* zirconium titanium oxide Zr<sub>9</sub>Ti<sub>9</sub>O<sub>5</sub> in Cmcm: ML-r2SCAN spectral reflectance R(λ) at 650 nm 57 %
* Mg<sub>4</sub>Pd<sub>3</sub>Ag intermetallic in R-3m: ML-r2SCAN spectral reflectance R(λ) at 650 nm 85 %
* BaZnRh intermetallic in P4/nmm: ML-r2SCAN spectral reflectance R(λ) at 650 nm 47 %
* Ca<sub>3</sub>RhPd intermetallic in Fmmm: ML-r2SCAN spectral reflectance R(λ) at 650 nm 53 %
* Ca<sub>3</sub>Si<sub>4</sub>Ir<sub>2</sub>Pd<sub>2</sub> in Amm2: ML-r2SCAN spectral reflectance R(λ) at 650 nm 56 %
* Y<sub>2</sub>Pt<sub>4</sub>SbSi<sub>3</sub> in P-4m2: ML-r2SCAN spectral reflectance R(λ) at 650 nm 49 %
* Sr10Al2Pd3 in Fm-3m: ML-r2SCAN spectral reflectance R(λ) at 650 nm 60 %
* Y<sub>5</sub>Ru<sub>4</sub>Cu intermetallic in P4/mmm: ML-r2SCAN spectral reflectance R(λ) at 650 nm 51 %
* Ti<sub>6</sub>FeV<sub>2</sub> intermetallic in P-62m: ML-r2SCAN spectral reflectance R(λ) at 650 nm 56 %
* LaCuRh<sub>4</sub> intermetallic in P-6m2: ML-r2SCAN spectral reflectance R(λ) at 650 nm 67 %
* Mg6CuLi5 in Cmmm: ML-r2SCAN spectral reflectance R(λ) at 650 nm 80 %
* Sc4RuIr2 in R-3m: ML-r2SCAN spectral reflectance R(λ) at 650 nm 54 %